Surrogate-model predictions

compound & theory & remark & separation work [J/m2] \\
\hline
film of SrSn(111) (Cmcm) on SnS2(0001) (P-3m1) & surrogate r²SCAN+rVV10 & this method failed a lab check: work of separation & 1.03 \\
film of Hf(10-11) (P63/mmc) on AgBr(100) (Fm-3m) & surrogate r²SCAN+rVV10 & this method failed a lab check: work of separation & 2.31 \\
film of Zr(10-11) (P63/mmc) on MgV2O6(001) (C2/m) & surrogate r²SCAN+rVV10 & this method failed a lab check: work of separation & 3.5 \\
film of NbP(001) (I41md) on ZrB12(100) (Fm-3m) & surrogate r²SCAN+rVV10 & - & 4.14 \\